compound & method & remark & effective work function [eV] \\
\hline
Cu3Sn deposited on ZrO2 & ML-r2SCAN meta-GGA & a learned potential made the glass; this method failed a lab check & 4.26 \\
crystalline MnIrN2 deposited on ZrO2 & ML-r2SCAN meta-GGA & a learned potential made the glass; this method failed a lab check & 4.34 \\
largely disordered Tl3Ni on amorphous Al2O3 & ML-r2SCAN meta-GGA & a learned potential made the glass; this method failed a lab check & 3.79 \\
crystalline OsW deposited on HfO2, with 4.5 O/nm² at the interface & ML-r2SCAN meta-GGA & a learned potential made the glass; this method failed a lab check & 4.67 \\
Nb3Ru deposited on SiO2 & ML-r2SCAN meta-GGA & a learned potential made the glass; this method failed a lab check & 3.96 \\
CoRu on amorphous ZrO2 & ML-r2SCAN meta-GGA & a learned potential made the glass; this method failed a lab check & 4.48 \\
crystalline Au3Cu deposited on HfSiO4 & ML-r2SCAN meta-GGA & a learned potential made the glass; this method failed a lab check & 5.11 \\
GaTi deposited on HfO2 & ML-r2SCAN meta-GGA & a learned potential made the glass; this method failed a lab check & 3.78 \\
crystalline Ni3Al deposited on ZrO2, with 7 O/nm² at the interface & ML-r2SCAN meta-GGA & a learned potential made the glass; this method failed a lab check & 4.86 \\
Ga3Mo deposited on ZrO2 & ML-r2SCAN meta-GGA & a learned potential made the glass; this method failed a lab check & 3.96 \\
largely disordered WY deposited on Al2O3, with 2 O/nm² at the interface & ML-r2SCAN meta-GGA & a learned potential made the glass; this method failed a lab check & 3.25 \\
crystalline Hf3TiC4 deposited on SiO2 & ML-r2SCAN meta-GGA & a learned potential made the glass; this method failed a lab check & 4.47 \\
CaTa deposited on ZrO2, with 2 O/nm² at the interface & ML-r2SCAN meta-GGA & a learned potential made the glass; this method failed a lab check & 3.51 \\
Sn on amorphous HfSiO4 & ML-r2SCAN meta-GGA & a learned potential made the glass; this method failed a lab check & 4.39 \\
crystalline Hf3AlC4 on amorphous Al2O3 with 7 O/nm² between them & ML-r2SCAN meta-GGA & a learned potential made the glass; this method failed a lab check & 4.18 \\
largely disordered CdPt on amorphous ZrO2 with 2 O/nm² between them & ML-r2SCAN meta-GGA & a learned potential made the glass; this method failed a lab check & 4.95 \\